These calculated values have been blurred a little, so none is exact

We ran approximate HSE06 on Mg occupying one Al site directly beside N on the O sublattice in α-Al2O3 (remark: Mg_Al–N_O(+4) can rearrange into a lower defect; Mg_Al–N_O(+4) may not be converged; N_O(+4) may not be converged) and found that its binding energy (Fermi level at the valence band's top) is 2 eV. We ran approximate HSE06 on C on Ga's site next to Sc on Ga's site in wurtzite GaN (P63mc) and found that its binding energy with pair and constituents neutral is 0.54 eV.